Formula  Space group  System  Functional  Remark  Result
S3 Sc4 Se1(10-11) surface  P63/mmc, #194  -  an ML model of the study of adsorption in HSE06+D4 (starting from r2SCAN+rVV10's structures)  -  adsorption energy of CO by HSE06+D4 -1.98 eV
Li4SrP2  R-3m  La on Sr's site  ML-r2SCAN with HSE06 band edges  further charges may be stable  transition level above valence band (+1/0) 1.62 eV
amorphous Se36As5Sb5La54  -  -  ML-r2SCAN+rVV10  a learned potential made the glass  density 6.10 g/cm³
Ag3 Na1 P4 Sr4  Cc, #9  at a temperature of 300 K  ML-DFT (r2SCAN)  -  isotopically pure lattice thermal conductivity 1.42 W/(m K)
LiMg2AlS4  I-42m  Li and Mg on each other's sites, charge: 0  ML-DFT (r2SCAN)  -  energy to exchange two nearby atoms 0.56 eV
(SrO)0.525(Al2O3)0.25(SiO2)0.137(MgO)0.088 glass  -  -  ML-DFT (r2SCAN)  a learned potential made the glass  formation energy -3.16 eV/atom
Si21Sb45Te28Se6 glass (at.%)  -  -  ML-r2SCAN+rVV10  a learned potential made the glass  density 5.23 g/cm³
Au1 Ba2 Ge1 O9 Sc2  Fm-3m, #225  -  ML-r2SCAN+U  -  hole mass 3.5 m_e
H12 K2 O16 Ti10  P21/c, #14  -  ML-hybrid DFT (HSE06)  -  estimated band gap 0.88 eV
Sr2Bi2S5  P-3m1  -  ML-hybrid DFT (HSE06)  -  estimated band gap 1.78 eV
As1 Mo1(10-1) surface  P21/m, #11  -  ML-DFT (r2SCAN)  -  work function 4.76 eV
Mo3V2Te4  C2/m  -  ML-DFT (r2SCAN)  -  estimated band gap 0.00 eV
In1 O6 Pd3  Cmmm, #65  -  ML-DFT-PBEsol  -  shear modulus 60 GPa
ScNi7S16  R-3  -  ML-DFT (r2SCAN)  -  formation energy -0.54 eV per atom
CdZnSbAs  P212121  interstitial As, in the growth that favours it most  ML-r2SCAN+rVV10 with HSE06 band edges  further charges may be stable  formation energy with Fermi level in mid gap 2.12 eV
Au2 Ta1  Fd-3m, #227  (Au_Ta + Ta_Au) defect complex, charge: 0  ML-DFT (r2SCAN)  -  energy to exchange two nearby atoms 1.48 eV